ML estimates for known or invented materials (not simulated directly)

## CsHf2Te3 in P-6m2, hexagonal, (0001) face
ML-DFT-r2SCAN results
adsorption energy E_ads of Cl at the r2SCAN level: -2.2 eV

## V3Ag in Pm-3n, cubic, neutral Ag-site vacancy (v_Ag), Ag-rich conditions
ML-DFT-r2SCAN results
defect formation enthalpy ΔH_f: 2.1 eV